Neural-network predictions (not first-principles results)

We ran ML-r2SCAN+rVV10 on a W(110) coating on MgTiO3(0001) (remark: this method failed a lab check) and found that its W_sep is 1.43 J/m2. When TaPt3 on ZnS(001) is calculated with ML-DFT (r2SCAN), the interfacial energy is 1.53 J/m2.